ML estimates for known or invented materials

1. Na2Fe5HgIr4Pb (P3m1): ML-r2SCAN meta-GGA ρ × λ (best axis) 15.9 ×10⁻¹⁶ Ω m²
2. orthorhombic Ba3Al8Co3Pd3 (Cmmm, orthorhombic): ML-r2SCAN meta-GGA ρ × λ (best axis) 24.1 ×10⁻¹⁶ Ω m²
3. HoCd2 (P6/mmm): ML-r2SCAN meta-GGA ρ × λ (best axis) 8.0 ×10⁻¹⁶ Ω m²
4. tetragonal LaBe2OAs (P4/nmm, tetragonal): ML-r2SCAN meta-GGA ρ × λ (best axis) 21.0 ×10⁻¹⁶ Ω m²
5. triclinic MnRu2Rh9 (P-1, triclinic): ML-r2SCAN meta-GGA ρ × λ (best axis) 8.7 ×10⁻¹⁶ Ω m²
6. orthorhombic Sr2Pd3 (Immm, orthorhombic): ML-r2SCAN meta-GGA ρ × λ (best axis) 21.8 ×10⁻¹⁶ Ω m²
7. Sm3Rh2 (R-3): ML-r2SCAN meta-GGA ρ × λ (best axis) 29.3 ×10⁻¹⁶ Ω m²
8. tetragonal Sr2V3Zn4Mg (P4/mmm, tetragonal): ML-r2SCAN meta-GGA ρ × λ (best axis) 22.3 ×10⁻¹⁶ Ω m²
9. tetragonal F2CuMo (P4/mmm, tetragonal): ML-r2SCAN meta-GGA ρ × λ (best axis) 12.9 ×10⁻¹⁶ Ω m²
10. monoclinic Mg2ZnPd7Rh (C2/m, monoclinic): ML-r2SCAN meta-GGA ρ × λ (best axis) 14.2 ×10⁻¹⁶ Ω m²
11. SrAuCd (Pnma): ML-r2SCAN meta-GGA ρ × λ (best axis) 14.9 ×10⁻¹⁶ Ω m²
12. La3In2Te (P-3m1): ML-r2SCAN meta-GGA ρ × λ (best axis) 26.1 ×10⁻¹⁶ Ω m²
13. monoclinic Pd5PtSe12 (C2/m, monoclinic): ML-r2SCAN+rVV10 ρ × λ (best axis) 45.2 ×10⁻¹⁶ Ω m²
14. hexagonal Hf3MnAl3Si2 (P-62m, hexagonal): ML-r2SCAN meta-GGA ρ × λ (best axis) 28.8 ×10⁻¹⁶ Ω m²
15. tetragonal Ac8HfBi5 (I-4, tetragonal): ML-r2SCAN+rVV10 ρ × λ (best axis) 42.6 ×10⁻¹⁶ Ω m²
16. orthorhombic Sr3Hf4Ti8Se24 (Amm2, orthorhombic): ML-r2SCAN meta-GGA ρ × λ (best axis) 50.1 ×10⁻¹⁶ Ω m²
17. CuPd3 (P1): ML-r2SCAN meta-GGA ρ × λ (best axis) 9.5 ×10⁻¹⁶ Ω m²
18. monoclinic Al21Pt2AuN6 (C2/m, monoclinic): ML-r2SCAN meta-GGA ρ × λ (best axis) 17.6 ×10⁻¹⁶ Ω m²
19. Ca6Mn3AlAg2Ir9 (Cmmm): ML-r2SCAN meta-GGA ρ × λ (best axis) 19.3 ×10⁻¹⁶ Ω m²
20. Pt2PdTe4 (Imma): ML-r2SCAN meta-GGA ρ × λ (best axis) 21.0 ×10⁻¹⁶ Ω m²
21. orthorhombic Y3Zn2Ge2Rh2 (Fddd, orthorhombic): ML-r2SCAN meta-GGA ρ × λ (best axis) 17.4 ×10⁻¹⁶ Ω m²
22. tetragonal Hf2Cu4NiSn3 (P-4m2, tetragonal): ML-r2SCAN meta-GGA ρ × λ (best axis) 16.8 ×10⁻¹⁶ Ω m²
23. monoclinic Pd3Ag8 (C2/m, monoclinic): ML-r2SCAN meta-GGA ρ × λ (best axis) 11.0 ×10⁻¹⁶ Ω m²
24. tetragonal AgPt6Ga (P4/mmm, tetragonal): ML-r2SCAN meta-GGA ρ × λ (best axis) 7.3 ×10⁻¹⁶ Ω m²
25. hexagonal Ta7Cu18Rh2W (P63/mmc, hexagonal): ML-r2SCAN meta-GGA ρ × λ (best axis) 17.4 ×10⁻¹⁶ Ω m²
26. hexagonal TiNbGeC (P63mc, hexagonal): ML-r2SCAN meta-GGA ρ × λ (best axis) 10.0 ×10⁻¹⁶ Ω m²
27. orthorhombic Sc20Al3In2Ir3Pt (Pmm2, orthorhombic): ML-r2SCAN meta-GGA ρ × λ (best axis) 26.6 ×10⁻¹⁶ Ω m²
28. trigonal Si3Zn4Sn2 (P-3m1, trigonal): ML-r2SCAN meta-GGA ρ × λ (best axis) 15.6 ×10⁻¹⁶ Ω m²
29. Sr2Ga3Si4 (I4/mmm): ML-r2SCAN meta-GGA ρ × λ (best axis) 13.2 ×10⁻¹⁶ Ω m²
30. rhombohedral NaTi2PTe2 (R-3m, rhombohedral): ML-r2SCAN+rVV10 ρ × λ (best axis) 31.8 ×10⁻¹⁶ Ω m²
31. monoclinic La8Cu2Al (C2/m, monoclinic): ML-r2SCAN meta-GGA ρ × λ (best axis) 21.0 ×10⁻¹⁶ Ω m²
32. monoclinic Ba8IrPdPt (C2/m, monoclinic): ML-r2SCAN meta-GGA ρ × λ (best axis) 38.7 ×10⁻¹⁶ Ω m²